Estimates, from a fitted model

# ML-estimated band-gap energy [eV]
Gd0.06Y0.94VO4, 3.77
CsVPbO4, 3.14
Mg2Si0.05Ge0.95, 0.70
Ba0.205Eu0.793Ti0.38O3.62, 2.43
CaTe0.92O0.08, 3.59
MgZr2(PO5)2 (P2_1/c), 5.70
Ta6Mn4SN12, 1.60
Cu(RuO3)2, 0.17
SbO0.71Se0.29I, 1.79
Ti3Zn6Cd3P10, 0.85
TlAl0.5Ga0.5Se2, 1.72
Pb0.96Ba0.04Se, 0.27
Ba2Li2AlAs3O12, 5.04
Sb2S2.45Se0.55, 1.47
Rb2La2Zr3O10, 4.81
Sr3ZrRuO7, 1.20
GaCoF6, 3.51
YMgBr3, 1.73
LuNi2O4, 0.93
MgIn2TeSeS2 (R-3m), 2.00
Ge2P, 0.68
K2Hg3Sn1.92Ba0.08S8, 2.45
Ca0.1Ba0.9Li2Ta2O7, 3.88
BTe2Tl, 1.07